Machine-learning estimates, not calculations

Within ML-estimated r2SCAN+rVV10, a film of sodium (110) on YB-terminated yttrium diboride (11−21) (remark: this method has passed no lab check, and failed one on pairs that react) is found to have a work of separation of 0.94 J/m².
Within ML-estimated r2SCAN+rVV10, a cubic SrMg (110)/monoclinic Lu2WO6 (001) stack (remark: this method failed a lab check: work of separation) is found to have a work of separation of 1.67 J/m².